Learned estimates of DFT results for known or invented materials (not first-principles results)

## MnTiV2 (P4/mmm, No. 123)
ML-r²SCAN results
rms band velocity at the Fermi level: 3.17 ×10⁵ m/s

## BIr2MgRh (P-3, No. 147)
ML-r²SCAN results
rms band velocity at the Fermi level: 3.96 ×10⁵ m/s

## Sr2CaLa2Nd2Y (P3)
ML-r²SCAN results
rms band velocity at the Fermi level: 2.12 ×10⁵ m/s

## PtS4Se2Ta2 (C2/m, No. 12)
ML-r2SCAN+rVV10 results
rms band velocity at the Fermi level: 5.27 ×10⁵ m/s

## Ge4InIr3Sr2 (P-4m2, No. 115)
ML-r²SCAN results
rms band velocity at the Fermi level: 4.96 ×10⁵ m/s

## Ag6AlCo4La9Ti (P1, No. 1)
ML-r²SCAN results
rms band velocity at the Fermi level: 2.04 ×10⁵ m/s

## Hf4Ti5 (P6_3/mcm, No. 193)
ML-r²SCAN results
rms band velocity at the Fermi level: 2.53 ×10⁵ m/s

## HfMoRhTi (F-43m, No. 216)
ML-r²SCAN results
rms band velocity at the Fermi level: 4.43 ×10⁵ m/s